1. tetragonal YMnCoP<sub>2</sub> in I-4m2: ML-r2SCAN meta-GGA free-carrier plasma frequency 3.49 eV
2. BaY2MgCr4S11 in C2/c, at 300 K: ML-r2SCAN meta-GGA isotopically pure lattice thermal conductivity 2.22 W/m·K
3. ZrS(001) on an Au(110) substrate, lattice match 2: ML-r2SCAN+rVV10 (remark: this method failed a lab check) work of separation (WoS) 1.36 J/m^2
4. monoclinic Ag<sub>2</sub>CdSnTeSe<sub>3</sub> in Cm, Se vacancy (V<sub>Se</sub>), in the growth that favours it most: ML-r2SCAN+rVV10 with HSE06 band edges (remark: further charges may be stable) formation energy ΔE<sub>f</sub> with the Fermi level at the center of the bandgap 1.47 eV